Machine-learning estimates, not calculations

| crystal | method | remark | W_sep [J m-2] |
|---|---|---|---|
| film of fcc aluminum(111) on rhombohedral RbLuO2(0001) | surrogate r²SCAN+rVV10 | this method failed a lab check: work of separation | 0.4 |
| Fm-3m Rb2S(111) on P213 RuGe(110) | surrogate r²SCAN+rVV10 | - | 0.6 |
| film of cubic sodium chloride (100) on PbFCl-type barium hydride chloride (001) | surrogate r²SCAN+rVV10 | - | 0.2 |
| film of NaTl-type LiGa(100) on trigonal Sb2Te(0001) | surrogate r²SCAN+rVV10 | - | 0.9 |
| P-3m1 Ta2C(01-11) on P-4m2 InGaAs2(001) [zincblende (100)] | surrogate r²SCAN+rVV10 | this method failed a lab check: work of separation | 1.9 |
| Pm-3n Mo3Ge(100) on Fm-3m HfC(100) | surrogate r²SCAN+rVV10 | - | 2.8 |
| Na(110) on Ta2Si(112) (CuAl2 structure) | surrogate r²SCAN+rVV10 | this method has passed no lab check, and failed one on pairs that react | 1.4 |
| film of hexagonal tantalum disulfide (0001) on tetragonal dysprosium oxytelluride (101) | surrogate r²SCAN+rVV10 | this method failed a lab check: work of separation | 0.8 |